Estimated by a model fitted to DFT

## Fm-3m Fe3Al(110) on Pnma LaInO3(001)
estimated r2SCAN+rVV10 results
remark: this method failed a lab check: work of separation
work of separation W_sep: 2.7 J m⁻²

## Fm-3m Na2Se(111) on P-3m1 La2O2Se(0001)
estimated r2SCAN+rVV10 results
work of separation W_sep: 0.36 J m⁻²